| Formula | Symmetry | System | Method | Remark | Result |
|---|---|---|---|---|---|
| Ba2SrRhO6 | C2/m, No. 12 | - | ML-r²SCAN | - | static relative permittivity 25.7 |
| CsMg(CO3)F | P-62m, No. 189 | - | ML-r²SCAN | - | static relative permittivity 6.41 |
| pyroxene-type BiGaO3(100) covered by cubic MgAu(111), coincidence cell 2 | - | - | ML-r2SCAN+rVV10 | this method failed a lab check | separation work 1.61 J/m^2 |
| Rh2Ge on H-terminated diamond(111) | - | - | ML-r²SCAN | - | interfacial energy 0.34 J/m^2 |
| Rb3NaMg2Be3Fe6Pb2 | R-3m | (11-23) surface | ML-LDA | - | surface energy 0.52 J/m^2 |
| K3TeO3F3 | R3, No. 146 | - | ML-r²SCAN | - | estimated bandgap energy 3.68 eV |
| bismuth(0001) on a lanthanum aluminate (10−14) substrate | - | - | ML-r2SCAN+rVV10 | this method failed a lab check | ideal work of separation (W_sep) 0.39 J/m^2 |
| Ag2CrRh5P2 | P4/mbm | - | ML-r²SCAN | - | formation energy -0.37 eV per atom |